Surrogate-model predictions

{"compound": "monoclinic HfO2", "system": "bromine–indium defect pair (Br_O–In_Hf)", "method": "ML-estimated HSE06 hybrid DFT", "remark": "shallow levels aren't counted", "(0/2-) level relative to the valence band maximum [eV]": 5.3}
{"compound": "theta-Al2O3", "system": "arsenic–lanthanum defect pair (As_O–La_Al)", "method": "surrogate HSE06 hybrid DFT", "remark": "shallow levels aren't counted", "(0/-) level relative to the valence band maximum [eV]": 3.45}